At the ML-r2SCAN+rVV10 level, monolayer HfSe2 on TaN(110) shows an ideal work of separation (unrelaxed) of 1.6 J/m^2.

According to ML-r2SCAN+rVV10, single-layer ZrS3 supported on Cd(0001) has an ideal work of separation (unrelaxed) of 0.5 J/m^2.

According to ML-r2SCAN+rVV10, single-layer GaSe supported on NiSi2(110) has an ideal work of separation (unrelaxed) of 0.3 J/m^2.

According to ML-r2SCAN+rVV10, single-layer BiOBr supported on PdTe2 has an ideal work of separation (unrelaxed) of 0.2 J/m^2.

According to ML-r2SCAN+rVV10, single-layer PbI2 supported on Pd(100) has an ideal work of separation (unrelaxed) of 1.6 J/m^2.

At the ML-r2SCAN+rVV10 level, single-layer PtTe2 supported on Au(111) shows an ideal work of separation (unrelaxed) of 0.9 J/m^2.

At the ML-r2SCAN+rVV10 level, single-layer HfS2 supported on Rh(100) shows an ideal work of separation (unrelaxed) of 2.0 J/m^2.

According to ML-r2SCAN+rVV10, monolayer SnS2 on Tl(10-10) has an ideal work of separation (unrelaxed) of 0.5 J/m^2.

According to ML-r2SCAN+rVV10, single-layer PdS2 supported on Ti(11-20) has an ideal work of separation (unrelaxed) of 7.5 J/m^2.

According to ML-r2SCAN+rVV10, monolayer PtSe2 on PdTe2 has an ideal work of separation (unrelaxed) of 0.3 J/m^2.

At the ML-r2SCAN+rVV10 level, single-layer MoSSe (S side down) supported on HfTe2 shows an ideal work of separation (unrelaxed) of 0.3 J/m^2.

According to ML-r2SCAN+rVV10, single-layer ZrNCl supported on Re(0001) has an ideal work of separation (unrelaxed) of 0.5 J/m^2.